{"formula": "amorphous SiO2/HfO2 with a mixed-oxide dipole layer (75% P, 25% Ba)", "xc": "ML-r2SCAN meta-GGA", "remark": "a learned potential made the glass; this method failed a lab check; the HfO2 is largely crystalline", "Vth change [V]": -0.749}
{"formula": "amorphous Mg0.8Hf0.2O1.2 on GaN", "xc": "ML-r²SCAN with hybrid band edges", "remark": "a learned potential made the glass; this method failed a lab check", "ΔE_c (Mg0.8Hf0.2O1.2 relative to GaN) [eV]": 1.24}
{"formula": "monoclinic Nb3Si6Sn3P14", "sg": "C2/m, no. 12", "xc": "ML-HSE06 hybrid DFT", "estimated E_g [eV]": 0.00}
{"formula": "Cu(111) on RhSi(110) (FeSi structure)", "xc": "ML-r²SCAN+rVV10", "remark": "this method failed a lab check", "work of interfacial separation per unit area [J/m²]": 2.98}
{"formula": "CsCl-type NdZn (110)/SiC (110) [F-43m]", "xc": "ML-r²SCAN+rVV10 with HSE06 band edges", "remark": "this method failed a lab check; 4f levels left out", "electron injection barrier [eV]": 0.65}
{"formula": "orthorhombic Ca2PdO4", "sg": "Pbam, no. 55", "case": "neodymium substitutional on calcium", "xc": "ML-DD-RSH-CAM", "remark": "further charges may be stable; 4f levels left out", "transition level ε(+1/0) measured from the VBM [eV]": 2.16}
{"formula": "Fd-3m Si(110) on Fdd2 Au2O3(010)", "xc": "ML-r²SCAN+rVV10 with HSE06 band edges", "barrier height for holes going from Si to Au2O3 [eV]": 0.98}
{"formula": "orthorhombic InNbO3", "sg": "Pca21, no. 29", "xc": "ML-r2SCAN meta-GGA", "estimated E_g [eV]": 0.90}
{"formula": "Ti-terminated Ti2AlC (0001)–CuAu (101) interface", "xc": "ML-r²SCAN+rVV10", "remark": "this method failed a lab check", "work of interfacial separation per unit area [J/m²]": 4.24}
{"formula": "trigonal Pb2(BO3)Br", "sg": "P321, no. 150", "case": "tellurium substitutional on bromine", "xc": "ML-HSE06 hybrid DFT", "remark": "further charges may be stable", "transition level ε(+1/0) measured from the VBM [eV]": 1.21}
{"formula": "MnTi(BO3)2", "sg": "R-3", "case": "(02-21) surface", "xc": "ML-r2SCAN meta-GGA", "E_vac − E_VBM [eV]": 6.13}
{"formula": "IrNb–a-HfO2 interface, with 4.5 interfacial O atoms per nm²", "xc": "ML-r2SCAN meta-GGA", "remark": "a learned potential made the glass; this method failed a lab check", "EWF [eV]": 4.43}